However they are worded, all statements below give machine-learned estimates of the named method's results, not calculations or measurements. Some random noise has been added.

Going by ML-predicted HSE06, the pair binding strength (energy by which the neutral pair lies below its separate neutral constituents) for Fe at a site normally held by Hf immediately neighbouring a single Hf interstitial in polar orthorhombic HfO2 should be 9.50 eV.
With the ML-predicted r2SCAN functional, the dopant segregation energy (positive if the dopant prefers the semiconductor interior to every interface site) for NiGe on Si(001) with the Li_i defect at the interface (remark: an idealized interface) works out to -0.76 eV.
For the neutral binding energy (referenced to the two isolated neutral defects, positive if pairing is favoured) of the nearest-neighbour pair of Sc substituting for Si and substitutional Al in silicon, ML-predicted HSE06 yields 0.67 eV.
The impurity-modified work of separation obtained with ML-predicted r2SCAN+rVV10 for W(110) in contact with Co2Si-type Ni2Si(210) across an interface containing a sheet density of 7.3e14 Si atoms per cm² (remark: this method has passed no lab check, and failed one on pairs that react) is 3.33 J/m2.
For reference, the ML-predicted HSE06 binding energy (cost of moving the two defects far apart, all species neutral) for a complex of Sr substituting for Si and B substituting for Ge at nearest-neighbour separation in SiGe (F-43m) is 1.12 eV.
As for the centre in orthorhombic Si2N2O resulting from the capture of interstitial W by the O monovacancy, the binding energy (cost of moving the two defects far apart, all species neutral) with ML-predicted HSE06 comes out at about 3.2 eV.
System: one Bi atom in place of a host Si atom at an interface site in the amorphous Al2Mg2O5/Si(001) stack (remark: an idealized interface; a learned potential made the glass); functional: ML-predicted r2SCAN; best-site segregation energy (interface minus semiconductor interior): -0.63 eV.
With the ML-predicted HSE06 functional, the binding energy (energy released when two neutral defects form a neutral pair) for La substituting for Ge immediately neighbouring Sc at an interstitial site in SiGe (F-43m) works out to about 2.5 eV.
Modelling a single F interstitial at the junction of amorphous Tb2O3 and Si(001) (remark: an idealized interface; a learned potential made the glass) with ML-predicted r2SCAN, one finds that the interface segregation energy is -3.4 eV.
Result for Ni occupying one W site as a nearest neighbour of an empty W lattice site in WS2 (P63/mmc) (remark: all defects neutral), ML-predicted HSE06 level, pair binding energy: 0.62 eV.
ML-predicted HSE06 predicts the total binding energy (energy released on assembling the neutral cluster from isolated neutral defects) for a vacant site bordered by one Be and three Te in substitutional positions in Ge (Fd-3m) to be 8.4 eV.
